Estimates, from a fitted model

# ML-estimated elastic constant C11 [GPa]; ML-estimated Debye temperature [K]; ML-estimated total thermal conductivity [W/(cm K)]; ML-estimated enthalpy of formation ΔH_f [eV per atom]
GdCe2, 38.2 141 0.071 -0.08
CdGa3Cl11, 22.6 157 0.0094 -1.37
Sc2PdO4 [Fd-3m], 262 507 0.073 -2.94
Tl₃AsTe₃, 27.4 98.0 0.00374 -0.22
TaSi, 369 406 0.253 -0.51
ScO12, 32.8 277 0.0175 -0.50
YSi3, 147 468 0.191 -0.43
AlCu2Sb [Fm-3m], 123 260 0.59 -0.11
Ni₀.₈₉Fe₀.₁₁ [P6₃/mmc], 272 452 1.00 -0.07
VMn₂Tm₂NaO₁₀, 241 473 0.0202 -2.77
V₀.₄Cr₃.₆AuSiB₂, 342 506 0.070 -0.33
Al2Zn3Ge3O12, 269 587 0.0411 -2.36
Tl₃SbSe₃, 30.5 107 0.00318 -0.35
Tl₃PS₃, 31.5 121 0.00451 -0.39
Cs₀.₁Tl₀.₉Cl, 33.2 126 0.00336 -1.17
Y₃Si₂, 162 368 0.0250 -0.85
MgEuO₂ [R3̄m], 220 465 0.0443 -3.12
Cr₆Na₃Rb₉SeO₂₆, 53 269 0.0132 -1.99
Zr₀.₉Fe₂.₄Ni₃.₆Si₆, 317 574 0.0487 -0.55
BaCsF₃, 66 220 0.0155 -3.64
Cr₀.₀₄Ta₀.₉₆C₀.₉₉₆, 715 585 0.401 -0.71
Au₀.₃₉Fe₀.₆₁, 185 250 0.278 0.06
Lu0.98Er0.02, 87 182 0.131 -0.12
VInTe₄, 47.6 154 0.0092 -0.33
Rh2.9488Pd0.0912Al0.88Ta0.08, 309 383 0.197 -0.51
MnSr₃SN₆O₂₁, 49.4 295 0.0149 -1.23
Zn₀.₈₄Ni₀.₁₇₁Pd₀.₀₀₉Pt₀.₉₈, 283 288 0.70 -0.45
RbCsCl₂ [Fm3̄m], 35.6 154 0.0108 -2.26
GaCu₃O₆H₆F₃, 120 447 0.0233 -1.40
HgI₀.₉₉Cl₀.₀₁, 17.8 95.3 0.00489 -0.31
Ca₀.₀₈₁Mg₀.₀₆₅₆Mn₀.₀₀₃₅Al₁.₉Fe₂.₉₂₅Si₃O₁₂, 303 713 0.0432 -2.76
CsSi₂BrO₇, 87 300 0.0156 -1.87